Values estimated by a neural network for known or invented materials (not calculations)

When a film of Fm-3m Rh(110) on Cmcm SnSe(010) is calculated with ML-r2SCAN+rVV10 (remark: this method failed a lab check), the work of separation is 2.69 J/m². We ran ML-r2SCAN+rVV10 on a film of P4/nmm BiOF(001) on Cmce BaSiN$_{2}$(010) (remark: this method failed a lab check) and found that its work of separation is 0.47 J/m². We ran ML-r2SCAN+rVV10 on a film of P-3m1 Ta$_{2}$C(01-11) on Fm-3m Cu(111) (remark: this method failed a lab check) and found that its work of separation is 3.49 J/m². When a film of R-3m B$_{6}$As(0001) on Fm-3m HfO$_{2}$(111) is calculated with ML-r2SCAN+rVV10 (remark: this method failed a lab check), the work of separation is 1.96 J/m². When a film of P6/mmm TaB$_{2}$(10-11) on Pnma NaMgF$_{3}$(001) is calculated with ML-r2SCAN+rVV10 (remark: this method failed a lab check), the work of separation is 0.74 J/m². We ran ML-r2SCAN+rVV10 on a film of I4/mmm ZrAl$_{3}$(101) on Pmn2$_{1}$ AgCu$_{2}$PS$_{4}$(010) (remark: this method failed a lab check) and found that its work of separation is 1.78 J/m². We ran ML-r2SCAN+rVV10 on a film of I4/mmm WSi$_{2}$(001) on Pnma Cs$_{2}$S(001) (remark: this method failed a lab check) and found that its work of separation is 0.65 J/m². When a film of P-6m2 MoC(10-10) on Fd-3m Si(100), coincidence cell 2 is calculated with ML-r2SCAN+rVV10 (remark: this method failed a lab check), the work of separation is 3.23 J/m². When a film of R-3m PtCoO$_{2}$(01-12) on P6/mmm AlB$_{2}$(0001) is calculated with ML-r2SCAN+rVV10 (remark: this method failed a lab check), the work of separation is 3.03 J/m². We ran ML-r2SCAN+rVV10 on a film of F-43m AlSb(100) on P2$_{1}$/c Ba$_{3}$P$_{14}$(010), coincidence cell 3 (remark: this method failed a lab check) and found that its work of separation is 0.66 J/m². We ran ML-r2SCAN+rVV10 on R-3m KLaS2(0001) on Fddd RuGa2(001) (remark: this method failed a lab check) and found that its work of separation is 0.30 J/m². We ran ML-r2SCAN+rVV10 on Fm-3m Al(111) on P4/mmm CoPt(101) (remark: this method failed a lab check) and found that its work of separation is 3.96 J/m².